Properties predicted by machine learning for real and hypothetical materials:

Within ML-r2SCAN with HSE06 band edges, O vacancy in KBiP4O12 in P21/c (in the growth that favours it most) (remark: further charges may be stable) is found to have a formation energy with Fermi level in mid gap of 1.1 eV.
Cs_Rh in rhombohedral CsO2Rh in R-3m, No. 166 (growth conditions most conducive to defect formation) was studied in ML-r2SCAN with HSE06 band edges (remark: further charges may be stable), where its formation energy with Fermi level in mid gap equals 4.2 eV.
Within ML-r2SCAN with HSE06 band edges, Al_Tb in orthorhombic InSe6Tb3 in Pnnm, No. 58 (growth conditions most conducive to defect formation) (remark: further charges may be stable) is found to have a formation energy with Fermi level in mid gap of 1.0 eV.
Within an ML model of the study of a defect (r2SCAN+rVV10, against HSE06's band edges), P_i in tetragonal BeIn2S4 in I-42m, No. 121 (remark: further charges may be stable) is found to have a defect's formation energy in mid-gap, under the growth that favours it of 2.4 eV.
Within ML-r2SCAN+rVV10 with HSE06 band edges, V_S in trigonal As4Bi4O3S9 in P3, No. 143 (growth conditions most conducive to defect formation) (remark: further charges may be stable) is found to have a formation energy with Fermi level in mid gap of 0.9 eV.
Cl on O's site in MgZn3O4 in Cm (in the growth that favours it most) was studied in ML-r2SCAN with HSE06 band edges (remark: further charges may be stable), where its formation energy with Fermi level in mid gap equals -0.3 eV.
Within ML-r2SCAN+rVV10 with HSE06 band edges, Ga vacancy in Tl2GaAlTe4 in I-4 (in the growth that favours it most) (remark: further charges may be stable) is found to have a formation energy with Fermi level in mid gap of 0.7 eV.
V_S in hexagonal tungsten(IV) sulfide in P63/mmc, No. 194 (growth conditions most conducive to defect formation) was studied in ML-r2SCAN+rVV10 with HSE06 band edges (remark: further charges may be stable), where its formation energy with Fermi level in mid gap equals 1.9 eV.